* NaTaO3/K0.5Na0.5NbO3 on KTaO3(001): an ML model of a dielectric-dependent hybrid + SOC (remark: this method failed a lab check) hole barrier from the first layer into the second -0.21 eV
* YSc<sub>x</sub>In<sub>1−x</sub>O<sub>3</sub> (x = 0.75)/CaZr<sub>x</sub>Sn<sub>1−x</sub>O<sub>3</sub> (x = 0.75) interface, strained to SrTiO<sub>3</sub> (001): an ML model of a dielectric-dependent hybrid + SOC (remark: this method failed a lab check) hole barrier from the first layer into the second 0.56 eV
* Ba0.5Pb0.5Ti0.75Ge0.25O3/Ba0.5Pb0.5TiO3 on Ba0.5Sr0.5Zr0.75Sn0.25O3(001): an ML model of a dielectric-dependent hybrid + SOC (remark: this method failed a lab check) hole barrier from the first layer into the second -0.09 eV
* SrHf<sub>x</sub>Sn<sub>1−x</sub>O<sub>3</sub> (x = 0.75)/K<sub>0.5</sub>Ag<sub>0.5</sub>Nb<sub>0.25</sub>Sb<sub>0.75</sub>O<sub>3</sub> interface, strained to SrTiO<sub>3</sub> (001): an ML model of a dielectric-dependent hybrid + SOC (remark: this method failed a lab check) hole barrier from the first layer into the second -0.60 eV
* CaHfO3/La0.5Bi0.5ScO3 on Ba0.5Pb0.5TiO3(001): an ML model of a dielectric-dependent hybrid + SOC (remark: this method failed a lab check) hole barrier from the first layer into the second -1.27 eV
* La0.5Y0.5Al0.25Sc0.75O3/CaHfO3 on CaZrO3(001): an ML model of a dielectric-dependent hybrid + SOC (remark: this method failed a lab check) hole barrier from the first layer into the second 0.51 eV
* Ca0.5Pb0.5TiO3/KTaO3 on NaNbO3(001): an ML model of a dielectric-dependent hybrid + SOC (remark: this method failed a lab check) hole barrier from the first layer into the second 1.62 eV
* KNb<sub>x</sub>Sb<sub>1−x</sub>O<sub>3</sub> (x = 0.5)/NaSbO<sub>3</sub> interface, strained to SrHfO<sub>3</sub> (001): an ML model of a dielectric-dependent hybrid + SOC (remark: this method failed a lab check) hole barrier from the first layer into the second 0.20 eV